Approximate values: calculated results with some random noise added.

The approximate r2SCAN data give the work per unit area to separate the interface without relaxation for crystalline WZrN2/amorphous hafnium oxide (remark: a learned potential made the glass) as 0.94 J/m2.
Estimated work per unit area to separate the interface without relaxation for crystalline W3Hf/amorphous zirconia, interfacial oxygen 2 nm⁻² (remark: a learned potential made the glass) (approximate r2SCAN): 3.32 J/m2.
Our approximate r2SCAN estimate of the work per unit area to separate the interface without relaxation for crystalline Zr3Nb/amorphous hafnium oxide, interfacial oxygen 7 nm⁻² (remark: a learned potential made the glass) is about 3.4 J/m2.
Approximate r2SCAN+rVV10 | 1L-WSSe (Se side down) contacted by bismuth(01-12) | energy per unit area to separate the interface into unrelaxed slabs | about 0.40 J/m2
[approximate r2SCAN+rVV10] The energy per unit area to separate the interface into unrelaxed slabs for 1L-WS2 contacted by tantalum nitride (110) is 1.04 J/m2.
Property: energy per unit area to separate the interface into unrelaxed slabs; system: 1L-MoSi2N4 contacted by scandium(10-10); approximate r2SCAN+rVV10 value: about 0.05 J/m2.
Entry for Al3Pt/amorphous zirconia (remark: a learned potential made the glass): approximate r2SCAN work per unit area to separate the interface without relaxation = about 2.8 J/m2.
The approximate r2SCAN prediction for the work per unit area to separate the interface without relaxation of Os3Ta/amorphous hafnium oxide (remark: a learned potential made the glass) is about 2.9 J/m2.
Method: approximate r2SCAN+rVV10; property: energy per unit area to separate the interface into unrelaxed slabs; structure: 1L-Bi2Se3 contacted by hafnium ditelluride; value: 0.1 J/m2.
In this work, the energy per unit area to separate the interface into unrelaxed slabs for 1L-α-In2Se3 (octahedral indium down) contacted by tantalum diselenide at the approximate r2SCAN+rVV10 level is about 0.18 J/m2.
In the case of crystalline TaZrC2 on amorphous Al2O3 with 7 O/nm² between them (remark: a learned potential made the glass), the work per unit area to separate the interface without relaxation from approximate r2SCAN is 0.9 J/m2.
In this work, the work per unit area to separate the interface without relaxation for Mo3Al on amorphous SiO2 (remark: a learned potential made the glass) at the approximate r2SCAN level is 1.1 J/m2.
In the approximate r2SCAN+rVV10 description of 1L-SnSe contacted by platinum(100) (remark: the sheet didn't stay whole), the energy per unit area to separate the interface into unrelaxed slabs is 2.7 J/m2.
The work per unit area to separate the interface without relaxation for Nb3Mg/amorphous silica (remark: a learned potential made the glass), according to approximate r2SCAN, is about 1.6 J/m2.
In the case of largely disordered Y3Nb on amorphous Al2O3 (remark: a learned potential made the glass), the work per unit area to separate the interface without relaxation from approximate r2SCAN is about 3.42 J/m2.
When largely disordered AgPb/amorphous zirconia (remark: a learned potential made the glass) is treated with approximate r2SCAN, the work per unit area to separate the interface without relaxation is 0.42 J/m2.
Within the approximate r2SCAN+rVV10 approximation, the energy per unit area to separate the interface into unrelaxed slabs for 1L-arsenene contacted by palladium ditelluride takes the value about 0.03 J/m2.
